These calculated values have been blurred a little, so none is exact.

Based on approximate r2SCAN+rVV10 with HSE06 band edges, the valence-band edge of the bottom layer above that of the top layer for monolayer PbO stacked on monolayer ZrNBr (remark: this method failed a lab check: barrier for holes) is estimated at about -2.0 eV.
Estimated (-1/-2) double acceptor level above the valence band for W on Hf's site next to Y on Zr's site in HfZrO4 (Pc, an ordered alloy) (approximate r2SCAN meta-GGA): about 4.32 eV.
For the interface of In0.25Al0.75As0.6875P0.3125 with Al0.9375Ga0.0625As0.8125P0.1875, strained to GaAs (001), the valence-band edge of the first layer above that of the second layer at the approximate HSE06+SOC level of theory is 0.09 eV.
What does approximate HSE06 hybrid DFT give for the (+2/+1) double donor level above the valence band of the Mg_B–Si_B pair in h-BN (P6_3/mmc)? about 0.12 eV.
The entry for amorphous La0.6Zr0.4O1.46N0.16 on GaN (remark: a learned potential made the glass; this method failed a lab check: barrier for electrons) records the approximate r2SCAN with hybrid band edges conduction-band offset ΔEc (barrier for electrons) as about 1.89 eV.
The binding energy Eb for (Ga_Al–Ti_Al)⁰ formed from Ga_Al⁰ + Ti_Al⁰ (positive = bound) for the Ga_Al–Ti_Al pair in alpha-Al2O3 (R-3c), according to approximate HSE06 hybrid DFT, is -0.43 eV.
In this work, the binding energy Eb for (F_O–H_i)⁺² formed from F_O⁺¹ + H_i⁺¹ (positive = bound) for the F_O–H_i pair in rutile SnO2 at the approximate PBE0 level is about 0.0 eV.
The highest solute-jump saddle-point energy Esp that approximate r2SCAN meta-GGA assigns to V_Ti-mediated W_Ti diffusion in TiN is 4.18 eV.
Using approximate HSE06 hybrid DFT, we find that the binding energy Eb for neutral defects (positive = bound) for the V_O–H_i pair in ferroelectric orthorhombic HfO2 (remark: the atom fills the vacancy) is about 3.40 eV.
The approximate HSE06 hybrid DFT number for the binding energy Eb for neutral defects (positive = bound) of Sn on Si's site next to interstitial Co in diamond cubic Si (Fd-3m) is about -0.4 eV.
We consider a film of Ti3Sb on F-terminated diamond(110) (remark: this method failed its lab check), for which the approximate r2SCAN with HSE06 band edges barrier height ΦBn is 0.80 eV.
